Surrogate-model predictions

According to ML-HSE06 hybrid DFT, a complex of Hf-site Ba and O-site Te in ordered Hf0.5Zr0.5O2 (Pc, No. 7) (chemically ordered alloy) has a pair binding energy for (Ba_{Hf}-Te_{O})[4+] from Ba_{Hf}[0] + Te_{O}[4+] (energy cost of separating the pair) of 2.96 eV. At the estimated HSE06 hybrid DFT level, a complex of Si-site Mg and interstitial F in 4H-silicon carbide (remark: shallow levels aren't counted) shows a transition level (1-/3-) above Ev of 2.28 eV. According to ML-predicted HSE06 hybrid DFT, diffusion of N-site Se via N vacancies in wurtzite gallium nitride (neutral charge state) has a migration barrier of 4.6 eV. According to ML-HSE06 hybrid DFT, a complex of Ge-site Al and O-site S in α-quartz germanium dioxide (P3_121, No. 152) has a pair binding energy for neutral defects (energy cost of separating the pair) of 1.42 eV. At the ML-predicted HSE06 hybrid DFT level, a complex of a substitutional Pd impurity and interstitial C in c-silicon (remark: shallow levels aren't counted) shows a donor level (1+/0) above Ev of 0.18 eV. According to ML-estimated HSE06 hybrid DFT, a complex of Sc-site Zr and interstitial Li in cubic scandium oxide has a pair binding energy for neutral defects (energy cost of separating the pair) of 0.93 eV. According to surrogate HSE06 hybrid DFT, a complex of Se-site N and interstitial Mn in 2H-tungsten diselenide (P6_3/mmc, No. 194) has a pair binding energy for (N_{Se}-Mn_{i})[2+] from N_{Se}[0] + Mn_{i}[2+] (energy cost of separating the pair) of 1.55 eV. According to ML-predicted HSE06 hybrid DFT, a complex of Be-site Ge and O-site Te in α-beryllium oxide (remark: shallow levels aren't counted) has a transition level (0/2-) above Ev of 7.89 eV. According to ML-HSE06 hybrid DFT, a complex of O-site S and interstitial Cu in monoclinic zirconia (P2_1/c, No. 14) (remark: shallow levels aren't counted) has a double donor level (2+/1+) below Ec of 3 eV. According to ML-r2SCAN meta-GGA, diffusion of Rh-site La via Rh vacancies in fcc rhodium has a migration barrier of 2.23 eV. According to ML-HSE06 hybrid DFT, a complex of In-site Sc and interstitial N in bixbyite indium oxide (remark: shallow levels aren't counted) has a double donor level (2+/1+) above Ev of 1.31 eV. According to surrogate r2SCAN meta-GGA, interstitial Na (Na_{i}) diffusion in zinc blende gallium phosphide (1+ charge state) has a migration barrier of 1.04 eV.